# Properties predicted by machine learning for real and hypothetical materials (not simulated directly)

When TiSi2 (010) [Cmcm]/LiC (112) [Immm] is calculated with ML-r²SCAN+rVV10 (remark: this method failed a lab check), the ideal work of separation (W_sep) is 1.48 J/m2.
When ZnSnSb2 (101) [I-42d]/Ag2SiS3 (001) [P21/c] is calculated with ML-r²SCAN+rVV10 (remark: this method failed a lab check), the ideal work of separation (W_sep) is 0.56 J/m2.
When Pnma Cr3C2(001) on Fm-3m ThP(100) is calculated with ML-r²SCAN+rVV10 (remark: this method failed a lab check), the ideal work of separation (W_sep) is 2.67 J/m2.
We ran ML-r²SCAN+rVV10 on R3c BiFeO3(11-20) on P3221 SiO2(10-11), fit 4 (remark: this method failed a lab check) and found that its ideal work of separation (W_sep) is 2.96 J/m2.
When AgSbF6 (110) [Ia-3]/BaNiF6 (10-10) [R-3m] is calculated with ML-r²SCAN+rVV10 (remark: this method failed a lab check), the ideal work of separation (W_sep) is 0.50 J/m2.
We ran ML-r²SCAN+rVV10 on Pnnm PtGe2(110) on I-42m Ag2ZnSnS4(110) (remark: this method failed a lab check) and found that its ideal work of separation (W_sep) is 1.03 J/m2.
When NaTlO2 (10-14) [R-3m]/ZrO2 (001) [P42/nmc], coincidence cell 2 is calculated with ML-r²SCAN+rVV10 (remark: this method failed a lab check), the ideal work of separation (W_sep) is 1.11 J/m2.
We ran ML-r²SCAN+rVV10 on PbTiO3 (110) [Pm-3m]/BaTiO3 (100) [Amm2] (remark: this method failed a lab check) and found that its ideal work of separation (W_sep) is 1.79 J/m2.
We ran ML-r²SCAN+rVV10 on K2PtCl4 (001) [P4/mmm]/AlSb (110) [F-43m] (remark: this method failed a lab check) and found that its ideal work of separation (W_sep) is 0.12 J/m2.
We ran ML-r²SCAN+rVV10 on AlAs (110) [F-43m]/CaGa2As2 (11-20) [R-3m] (remark: this method failed a lab check) and found that its ideal work of separation (W_sep) is 1.00 J/m2.
We ran ML-r²SCAN+rVV10 on P-3m1 NiTe2(0001) on P-3m1 Ag2BaS2(0001) (remark: this method failed a lab check) and found that its ideal work of separation (W_sep) is 0.63 J/m2.
When Al2O3 (0001) [R-3c]/BaNiO3 (11-20) [P63/mmc], coincidence cell 2 is calculated with ML-r²SCAN+rVV10 (remark: this method failed a lab check), the ideal work of separation (W_sep) is 1.54 J/m2.
When PdHg (110) [P4/mmm]/Th (111) [Fm-3m] is calculated with ML-r²SCAN+rVV10 (remark: this method failed a lab check), the ideal work of separation (W_sep) is 2.82 J/m2.
We ran ML-r²SCAN+rVV10 on I4/mmm In(110) on P6/mmm YbSi2(11-21), fit 2 (remark: this method failed a lab check) and found that its ideal work of separation (W_sep) is 1.20 J/m2.
When Bi2Te3 (0001) [R-3m]/BaPbO3 (121) [Imma] is calculated with ML-r²SCAN+rVV10 (remark: this method failed a lab check), the ideal work of separation (W_sep) is 0.53 J/m2.
We ran ML-r²SCAN+rVV10 on Cm AlGa3N4(010) [wurtzite (11-20)] on Cmc21 Bi2SiO5(100) (remark: this method failed a lab check) and found that its ideal work of separation (W_sep) is 2.82 J/m2.
When SnO (001) [P4/nmm]/CaCO3 (10-11) [R-3c] is calculated with ML-r²SCAN+rVV10 (remark: this method failed a lab check), the ideal work of separation (W_sep) is 0.28 J/m2.
We ran ML-r²SCAN+rVV10 on CoGa (110) [Pm-3m]/KBr (100) [Fm-3m] (remark: this method failed a lab check) and found that its ideal work of separation (W_sep) is 0.33 J/m2.
When AlGaN2 (010) [Pmc21] [wurtzite (10-10)]/CdSnP2 (110) [I-42d] is calculated with ML-r²SCAN+rVV10 (remark: this method failed a lab check), the ideal work of separation (W_sep) is 1.43 J/m2.
We ran ML-r²SCAN+rVV10 on MoP (10-10) [P-6m2]/ZnO2H2 (001) [P212121] (remark: this method failed a lab check) and found that its ideal work of separation (W_sep) is 1.14 J/m2.
When PdSi (101) [Pnma]/LiCl (100) [Fm-3m] is calculated with ML-r²SCAN+rVV10 (remark: this method failed a lab check), the ideal work of separation (W_sep) is 0.33 J/m2.
When PdCoO2 (01-15) [R-3m]/NbBi2 (20-1) [C2/m] is calculated with ML-r²SCAN+rVV10 (remark: this method failed a lab check), the ideal work of separation (W_sep) is 2.04 J/m2.
When CuSe2 (010) [Pnnm]/Sr2TiO4 (001) [I4/mmm] is calculated with ML-r²SCAN+rVV10 (remark: this method failed a lab check), the ideal work of separation (W_sep) is 0.44 J/m2.
We ran ML-r²SCAN+rVV10 on Co2FeGa (100) [Fm-3m]/SrMg2Sb2 (0001) [P-3m1] (remark: this method failed a lab check) and found that its ideal work of separation (W_sep) is 2.08 J/m2.